Machine-learning estimates, not calculations

wurtzite GaN, Ba on Ga's site next to In on Ga's site / ML-estimated HSE06 / binding energy of the neutral pair 0.03 eV